VRh on AlN(0001)
functional: ML-r²SCAN with HSE06 band edges
remark: this method failed a lab check
electron barrier: 3.0 eV

Mg(0001) on ZnO(11−20) (wurtzite structure)
functional: ML-r²SCAN+rVV10 with HSE06 band edges
electron barrier: -0.3 eV

NiSi$_{2}$(111)/InSe monolayer junction
functional: ML-r²SCAN+rVV10 with HSE06 band edges
remark: this method failed a lab check
electron barrier: 0.5 eV

Fe$_{68}$La$_{10}$Si$_{22}$ amorphous alloy
functional: ML-DFT-r2SCAN
remark: a learned potential made the glass; the modulus is about 15% above a fully relaxed glass's
Young's modulus: 110 GPa

a-Sn$_{0.64}$W$_{0.21}$B$_{0.15}$O$_{2.135}$
functional: ML-r²SCAN with HSE06's shift
remark: a learned potential made the glass; this method failed a lab check
estimated Tauc gap: 3.5 eV

La2CuSbTe5 (Pnma)
functional: ML-DFT-r2SCAN
remark: without LO-TO splitting
highest zone-center phonon: 185 cm-1

Cs$_{10}$AsNS$_{8}$Br$_{4}$ (Imm2, no. 44), (1 1 0)-oriented surface
functional: ML-DFT-r2SCAN
ionization potential: 4.0 eV

Al$_{2}$O$_{3}$(0001) (corundum type)–In(101) interface
functional: ML-r²SCAN+rVV10
remark: this method failed a lab check
work of separation: 0.7 J/m²